Estimated by a model fitted to DFT

crystal	theory	remark	result
hexagonal AlB2(0001) on monoclinic Ga4GeO8(20-1)	surrogate r2SCAN+rVV10	this method failed a lab check: work of separation	separation work 0.96 J/m^2
Fd-3m ScNi2(110) on Pm-3n V3Sn(100)	surrogate r2SCAN+rVV10	-	separation work 4.13 J/m^2
Ta(110) on top of VSi2(0001) (C40 type)	surrogate r2SCAN+rVV10	this method has passed no lab check, and failed one on pairs that react	ideal work of separation (W_sep) 4.97 J/m^2
C40 NbGe2(10-10) on CsCl-type TbZn(110)	surrogate r2SCAN+rVV10	-	separation work 2.88 J/m^2
TiSi2(001) [Fddd] on orthorhombic PdSe2(001)	surrogate r2SCAN+rVV10	this method failed a lab check: work of separation	separation work 1.56 J/m^2
Au(111) on top of B-ended ScB2(11−21) (aluminium diboride type)	surrogate r2SCAN+rVV10	this method has passed no lab check, and failed one on pairs that react	ideal work of separation (W_sep) 2.91 J/m^2
rhombohedral B6P(01-12) on rhombohedral CsICl2(01-12)	surrogate r2SCAN+rVV10	-	separation work 1.69 J/m^2
Pb(111) on top of PbWO4(101) (scheelite type)	surrogate r2SCAN+rVV10	this method failed a lab check: a work of adhesion's change between two substrates	ideal work of separation (W_sep) 0.39 J/m^2
α-Ti3SiC2(0001) on hexagonal Ba4Ta2O9(0001)	surrogate r2SCAN+rVV10	this method failed a lab check: work of separation	separation work 0.6 J/m^2
cubic SrMg(111) on bcc Na(100)	surrogate r2SCAN+rVV10	-	separation work 0.73 J/m^2
hexagonal LiPd(10-10) on rock-salt KI(100)	surrogate r2SCAN+rVV10	this method failed a lab check: work of separation	separation work 0.69 J/m^2
B2 TiRe(100) on hexagonal Pt2Ge(10-10)	surrogate r2SCAN+rVV10	-	separation work 4.81 J/m^2
P4/nmm InBi(001) on Pm-3m Ti3AlN(111)	surrogate r2SCAN+rVV10	-	separation work 1.66 J/m^2
P-3m1 Hf2N2S(01-11) on P-3m1 CaZn2As2(0001)	surrogate r2SCAN+rVV10	-	separation work 0.64 J/m^2
FeB-type ZrGe(010) on cubic HoTe(100)	surrogate r2SCAN+rVV10	-	separation work 1.54 J/m^2
P6/mmm LaCu2(10-10) on Im-3m Na(111)	surrogate r2SCAN+rVV10	-	separation work 1.35 J/m^2
Pnma Ni3B(010) on P63/mmc Ti2GaN(0001)	surrogate r2SCAN+rVV10	-	separation work 5.65 J/m^2
cubic MgRh2O4(110) on rhombohedral CuGaO2(01-12)	surrogate r2SCAN+rVV10	-	separation work 1.64 J/m^2
C15 YPt2(100) on L12 Ni3Si(100)	surrogate r2SCAN+rVV10	-	separation work 3.71 J/m^2
CsCl-type LiTl(110) on tetragonal W5Si3(110)	surrogate r2SCAN+rVV10	-	separation work 2.18 J/m^2
CsCl-type YbPd(110) on fcc Ag(100)	surrogate r2SCAN+rVV10	-	separation work 2.29 J/m^2
trigonal Ta2C(10-10) on fcc Rh(110)	surrogate r2SCAN+rVV10	-	separation work 6.47 J/m^2
P21/m Ta2Se3(10-1) on P63/mmc Mg(10-10)	surrogate r2SCAN+rVV10	-	separation work 0.69 J/m^2
hexagonal Re(0001) on cubic ZnSe(111)A	surrogate r2SCAN+rVV10	this method failed a lab check: work of separation	separation work 1.44 J/m^2